Learned estimates of DFT results for real and hypothetical materials (not first-principles results).

amorphous Ge-Y-Ti-O (cation ratio Ge:Y:Ti = 84:10:6) by ML-r2SCAN meta-GGA (remark: a learned potential made the glass) -> static relative permittivity 7.7
bilayer MnSb2Se4 by ML-r²SCAN+rVV10 (remark: this method failed a lab check) -> work of separation 0.307 J m-2
tetragonal LiAlHg₂Ge in I4₁/a by ML-r2SCAN meta-GGA -> K0 45.9 GPa
amorphous Sr90Si10 oxide by ML-r2SCAN meta-GGA (remark: a learned potential made the glass) -> static relative permittivity 13.3
monoclinic La₄Si₄O₁₃ in P2₁, T = 300 K by ML-r2SCAN meta-GGA -> isotopically pure lattice thermal conductivity 1.63 W/m·K
monoclinic Bi(IO₃)₃ in P2₁/c by ML-HSE06 hybrid DFT -> estimated band-gap energy 4.38 eV
monoclinic Mg₂Ge₂N₃P in C2 by ML-DD-RSH-CAM with spin-orbit coupling -> estimated band-gap energy 3.68 eV
monoclinic CuCrP₂Se₆ in C2/c by ML-r²SCAN+rVV10 -> shear modulus 17.7 GPa